Estimated by a model fitted to DFT

compound	space group	system	method	remark	result
HfZrO4	Pc	zirconium vacancy beside a P_O substitution, an ordered alloy	ML-HSE06	shallow levels aren't counted	(-3/-5) level measured from the valence band maximum 3.78 eV
rutile SnO2	-	complex of Mg occupying one Sn site and interstitial Cu at nearest-neighbour separation	ML-estimated HSE06	shallow levels aren't counted	+1/0 transition level relative to the CBM (downward) 1.67 eV
β-Si3N4	-	V_N-Be_i complex	ML-estimated HSE06	-	binding energy (positive if they attract) (v_N(-3) + Be_i(0) → v_N–Be_i(-3)) 2.91 eV
ferroelectric orthorhombic HfO2	-	Be_Hf-W_Hf complex	ML-estimated HSE06	shallow levels aren't counted	ε(+3/+2) referenced to the valence band edge 0.58 eV
diamond cubic Si	Fd-3m	complex of the silicon vacancy and an extra, interstitial manganese atom	ML-predicted HSE06	shallow levels aren't counted	0/-1 level, VBM-referenced 0.89 eV
beta-Ga2O3	-	nearest-neighbor pair of Si at an O site and a La atom occupying a Ga site	ML-estimated HSE06	-	energy gain upon La_Ga(0) + Si_O(-2) → La_Ga–Si_O(-2) -0.1 eV
hexagonal La2O3	-	1NN complex of Sr substituting for La with the Cd_La substitutional defect	ML-estimated HSE06	shallow levels aren't counted	transition level for +1/0 relative to the VBM 0.63 eV
4H-SiC	P63mc	complex of the Si vacancy and a Li_i interstitial	ML-estimated HSE06	shallow levels aren't counted	transition level above valence band (-2/-3) 2.44 eV
ZnO	P63mc	N in interstitial configuration with charge +3, wurtzite	estimated r2SCAN	-	hopping barrier for long-range diffusion 1.46 eV
bixbyite In2O3	-	nearest-neighbor pair of a Mg_In substitution and a K_In substitution	surrogate HSE06	-	charge-conserving binding energy for K_In(-1) + Mg_In(-1) → K_In–Mg_In(-2) 0.36 eV
C	Fd-3m	Al_C-Cl_i pair	surrogate HSE06	shallow levels aren't counted	ε(+1/0) − E_V 0.53 eV
alpha-Al2O3	R-3c	Ag on Al's site next to a vacancy of Al	estimated HSE06	shallow levels aren't counted	thermodynamic -2/-3 level above the valence band 2.06 eV
quartz-type GeO2	-	O vacancy next to interstitial Cr	estimated HSE06	shallow levels aren't counted	0/-1 level, VBM-referenced 5.32 eV
wurtzite GaN	P63mc	C interstitial immediately neighbouring a single Si atom replacing N	ML-predicted HSE06	shallow levels aren't counted	+3/+2 ionization level above the VBM 0.61 eV
monoclinic ZrO2	P21/c	one Ge atom in place of a host Zr atom with Si occupying one Zr site as its nearest neighbour	estimated HSE06	-	association energy for Ge_Zr(-2) + Si_Zr(0) → Ge_Zr–Si_Zr(-2) 0.57 eV
cubic Y2O3	Ia-3	Mg atom occupying an Y site beside substitutional La on the Y sublattice	ML-estimated HSE06	-	energy released by the reaction La_Y(0) + Mg_Y(+1) → La_Y–Mg_Y(+1) 0.4 eV